{"compound": "B6As (10-11) deposited on K2PtCl6 (110)", "method": "ML-r2SCAN+rVV10 with HSE06 band edges", "valence band offset Ev(film) − Ev(substrate) [eV]": 0.75}
{"compound": "SrMg6Al2", "space_group": "R-3", "system": "(2-1-16) surface", "method": "ML-r2SCAN meta-GGA", "workfunction [eV]": 3.49}
{"compound": "Fe4Co4Rh4SnSb3", "space_group": "P4mm", "method": "ML-r2SCAN meta-GGA", "bulk modulus K [GPa]": 176}
{"compound": "cadmium in aluminum at 550 K", "method": "ML-r2SCAN meta-GGA", "grain boundary segregation free energy [eV]": -0.38}
{"compound": "Ag3GaO3", "space_group": "P21/c", "method": "ML-r2SCAN, quasi-harmonic to first order", "r²SCAN orientation-averaged coefficient of linear thermal expansion at 300 K [×10⁻⁶ K⁻¹]": 9.7}
{"compound": "Ba1 F6 Tc1", "space_group": "R-3", "method": "ML-HSE06 hybrid DFT", "predicted band gap Eg [eV]": 4.45}
{"compound": "C4 Cu1 Li4 N4 O6", "space_group": "Pmna", "method": "ML-HSE06 hybrid DFT", "predicted band gap Eg [eV]": 3.54}
{"compound": "Ge1 S1 Te2 Y4", "space_group": "P2/m", "system": "V_Te migration, path: the easiest", "method": "ML-r2SCAN+rVV10 on a learned potential's paths", "migration barrier Em [eV]": 2.08}
{"compound": "AlBTe3O12", "space_group": "P21/c", "method": "ML-r2SCAN meta-GGA", "shear modulus G [GPa]": 86}
{"compound": "ScMg2Ga6", "space_group": "P6/mmm", "method": "ML-r2SCAN meta-GGA", "predicted band gap Eg [eV]": 0.00}
{"compound": "LaPd4Au7Hg", "space_group": "Imm2", "method": "ML-r2SCAN meta-GGA", "bulk modulus K [GPa]": 135}
{"compound": "β-In0.25Ga1.75O3/β-Al1.5Ga0.5O3 on β-Al0.5Ga1.5O3(001)", "method": "an ML model of a dielectric-dependent hybrid + SOC", "remark": "this method failed a lab check", "valence band offset Ev(first layer) − Ev(second layer) [eV]": 0.34}